Machine-learning estimates, not calculations

ML-r2SCAN+rVV10 run on NbGe2(0001)/WS2(0001) interface (remark: this method failed a lab check: work of separation) finished: ideal work of separation = 0.67 J/m^2